# Values estimated by a neural network for materials that may not exist (not calculations)

ML-r²SCAN predicts that GaV₁₀Mn₈Ti₂C₄ (space group Fm3̄m) has a Q_LSP (−ε′/ε″) at 633 nm of 0.00.
ML-r²SCAN predicts that the Ba-Zn-Al compound BaZn₁₁Al (space group C2/m) has a Q_LSP (−ε′/ε″) at 633 nm of 0.64.
ML-r²SCAN gives the magnesium manganese cobalt germanide Mg₂MnCoGe₂ (space group Cmmm) a Q_LSP (−ε′/ε″) at 633 nm of 0.05.
ML-r²SCAN predicts that Au₃Rh₈Ru₄Ag₆Ti₃ (space group P4/mmm) has a Q_LSP (−ε′/ε″) at 633 nm of 0.34.
ML-r²SCAN predicts that the Ca-Au-Zn-Ti compound Ca₂Au₂ZnTi₃ (space group Cm) has a Q_LSP (−ε′/ε″) at 633 nm of 0.09.
ML-r²SCAN predicts that the hafnium vanadium carbide HfV₂C₃ (space group Immm) has a Q_LSP (−ε′/ε″) at 633 nm of 0.00.
ML-r²SCAN predicts that La6In5Sn (space group Immm) has a Q_LSP (−ε′/ε″) at 633 nm of 0.24.
ML-r²SCAN gives the Hf-Zr-Pd compound Hf₂Zr₃Pd₂ (space group C2/m) a Q_LSP (−ε′/ε″) at 633 nm of 0.13.
ML-r²SCAN predicts that Ni₃Si₂Sn₂ (space group R3̄m) has a Q_LSP (−ε′/ε″) at 633 nm of 0.09.
ML-r²SCAN predicts that the Ca-Au-Sn compound Ca₆Au₅Sn (space group Immm) has a Q_LSP (−ε′/ε″) at 633 nm of 1.53.
ML-r2SCAN+rVV10 gives the Pt-Au-Bi compound PtAu₂Bi₆ (space group P3̄1m) a Q_LSP (−ε′/ε″) at 633 nm of 0.63.
ML-r²SCAN gives the Mg-Zn-Ag compound MgZn₂Ag (space group P4/mmm) a Q_LSP (−ε′/ε″) at 633 nm of 1.41.